Approximate values: calculated results with some random noise added.

[approximate HSE] The donor level (+/0) above E<sub>v</sub> for an As substitutional on Ge neighboring a Ge monovacancy in rutile GeO<sub>2</sub> (P4<sub>2</sub>/mnm, no. 136) (remark: As_Ge–v_Ge(+1) can rearrange into a lower defect; the host may rearrange around As_Ge–v_Ge(+1); the host may rearrange around As_Ge–v_Ge(0); As_Ge–v_Ge can rearrange into a lower defect) is about 1.14 eV.
The approximate HSE functional places the pair binding energy (positive means attraction) for neutral pair from neutral constituents for a Zr monovacancy neighboring an interstitial H atom in monoclinic ZrO<sub>2</sub> (remark: the host may rearrange around v_Zr–H_i(0); the host may rearrange around v_Zr(0); v_Zr can rearrange into a lower defect) at about 4.5 eV.
Q: What is the approximate HSE06 + spin-orbit coupling conduction band offset of In<sub>0.1875</sub>Al<sub>0.5625</sub>Ga<sub>0.25</sub>N with respect to GaN for a GaN/In<sub>0.1875</sub>Al<sub>0.5625</sub>Ga<sub>0.25</sub>N heterostructure grown on GaN(0001)? A: about 0.12 eV.
Property: solute energy within In<sub>0.5</sub>Ga<sub>0.5</sub>As referenced to that within InP; system: Bi_As or Bi_P at the In<sub>0.5</sub>Ga<sub>0.5</sub>As/InP(001) interface (at a coverage of 1.43 × 10¹⁴ atoms cm⁻²); approximate r²SCAN value: about -0.20 eV.
The entry for a Cl substitutional on O neighboring a Nb substitutional on Zr in m-ZrO<sub>2</sub> records the approximate HSE metastable transition level (4+/3+) below E<sub>c</sub> as 4.81 eV.
Density functional theory with approximate r2SCAN+rVV10 with HSE06 band edges puts the conduction band offset of ZrSSe with respect to HfS<sub>2</sub> for a vertical ZrSSe/HfS<sub>2</sub> heterostructure of monolayers at 0.2 eV.
The approximate HSE prediction for the energy difference ΔE (Al site in the bulk-like region of AlAs minus main interfacial site) of Fe_Al or Fe_Ga at the AlAs/GaAs(001) interface (at a coverage of 1.56 × 10¹⁴ atoms cm⁻²) is 0.02 eV.
For an Al substitutional on Hf neighboring a N substitutional on O in HfO<sub>2</sub> (Pca2<sub>1</sub>, no. 29), we find the approximate PBE0 pair binding energy (positive means attraction) for Al<sub>Hf</sub>[-] + N<sub>O</sub>[-] ⇌ (Al<sub>Hf</sub>–N<sub>O</sub>)[2-] to be about -0.20 eV.
For Ir(111) on a MoO<sub>2</sub>(100) (tugarinovite structure) substrate (remark: this method failed its lab check), the approximate r2SCAN+rVV10 work of separation W<sub>sep</sub> is about 2.00 J/m^2.
For Hf on Al's site next to Zn on Al's site in alpha-Al2O3 (R-3c) (remark: Hf_Al–Zn_Al(-2) is lower with its parts further apart), the pair binding energy (positive means attraction) for Hf<sub>Al</sub>[-] + Zn<sub>Al</sub>[-] ⇌ (Hf<sub>Al</sub>–Zn<sub>Al</sub>)[2-] at the approximate PBE0 level of theory is about -0.16 eV.
